ML-r²SCAN+rVV10 with HSE06 band edges gives the tungsten trioxide (010) (monoclinic tungsten trioxide type)/tungsten(110) interface a barrier height ΦBn of -0.15 eV. ML-r²SCAN+rVV10 with HSE06 band edges predicts that AgMg(110) on YF3(001) (β-YF3 structure) has a barrier height ΦBn of 3.01 eV. ML-r²SCAN+rVV10 with HSE06 band edges gives Zn(0001) on LiYF4(112) (scheelite structure) a barrier height ΦBn of 3.82 eV. ML-r²SCAN+rVV10 with HSE06 band edges predicts that the Zr-terminated calcium zirconate (010) (orthorhombic perovskite type)/Cu3Au(111) interface has a barrier height ΦBn of 2.41 eV.